Estimates, from a fitted model

For each compound: ML-estimated band gap energy [eV]; ML-estimated static permittivity
AgNb$_{3}$(WO$_{6}$)$_{2}$ = 1.92 30
Cd$_{0.25}$Ca$_{0.75}$B$_{30}$Te$_{46}$ = 1.28 11
K$_{2}$SnHgS$_{4}$ = 2.69 10
Cs2LiYI6 = 4.14 8.0
K$_{3}$CrO$_{3}$ = 1.96 8
KTaSe$_{2}$O$_{7}$ = 4.52 20
Ga$_{0.75}$In$_{0.25}$As = 1.09 13
SbMnVO$_{5}$ = 1.76 13
HoAl$_{3}$Co$_{4}$O$_{12}$ = 2.12 14
Y$_{9}$Zr$_{2}$In$_{3}$Se$_{22}$ = 1.47 20
Ba$_{4}$Sb$_{2.95}$Bi$_{0.05}$S$_{8}$Cl = 2.03 19
CsHf$_{2}$CuSe$_{5}$ = 0.95 24
Zn$_{0.69}$Cd$_{0.31}$Se = 2.28 9
VInPd = 0.17 26
LiSmSe2 = 2.46 19
Lu$_{2}$Ge$_{3}$As$_{6}$ = 0.61 19
BaTbAg0.95Cu0.05Te3 = 1.39 15
Al$_{1.76}$Ga$_{0.24}$Te$_{3}$ = 1.67 11
rhombohedral LaRhB$_{2}$O$_{6}$ (space group R$\bar{3}$) = 2.82 10
Ca$_{3}$P$_{2}$ = 1.65 14
Rb2NaSbBr6 = 2.40 11
YBi1.98Ga0.02ClO4 = 2.49 22
Ga$_{6}$Tl$_{4}$CdS$_{6}$Se$_{6}$ = 2.35 15
RbMn0.2Ge0.8Cl3 = 3.10 11
BaF1.8Cl0.2 = 8.75 8
RbHS$_{0.5}$Se$_{0.5}$ = 3.75 6.4
Gd$_{4}$Ga$_{0.85}$Ho$_{0.15}$SbS$_{9}$ = 2.24 19
AgRuS$_{2}$O$_{8}$ = 2.17 7.3
ZnInBi$_{2}$AsO$_{4}$ = 1.74 24
Sr$_{2}$Ni$_{0.18}$Zn$_{0.82}$TeO$_{6}$ = 4.08 15
La3Tl0.779Ag0.041SnS7 = 2.30 19
Nd$_{0.04}$La$_{0.96}$LuO$_{3}$ = 5.57 28